Neural-network predictions for real and hypothetical materials

| compound | symmetry | theory | r2SCAN gap with the coupling [eV] |
|---|---|---|---|
| Li₂CoW₂O₈ | P-1 | ML-r2SCAN + spin-orbit coupling | 2.15 |
| RbAu(O₃)₄ | C2/c | ML-r2SCAN + spin-orbit coupling | 0.94 |
| AcBeAl₂H₅Cl₆ | P-1 | ML-r2SCAN + spin-orbit coupling | 5.42 |
| C16H12N2O6Mn | R-3 | ML-r2SCAN + spin-orbit coupling | 1.59 |
| Si₉H₇N₇ | Cmcm | ML-r2SCAN + spin-orbit coupling | 3.13 |
| Cs₃AcU₂Se₆ | C2/m | ML-r2SCAN + spin-orbit coupling | 0.22 |
| Cs₄TlTaO₆ | C2/m | ML-r2SCAN + spin-orbit coupling | 2.48 |
| GaIn4P5 | Imm2 | ML-r2SCAN + spin-orbit coupling | 1.13 |
| LiCu3HfO4 | P-43m | ML-r2SCAN + spin-orbit coupling | 0.95 |
| La₄O₄Se₃ | Amm2 | ML-r2SCAN + spin-orbit coupling | 1.71 |
| SrSnSe₃ | P-31m | ML-r2SCAN + spin-orbit coupling | 0.44 |
| F₄H₃CuI₂P₂ | P2₁2₁2₁ | ML-r2SCAN + spin-orbit coupling | 2.38 |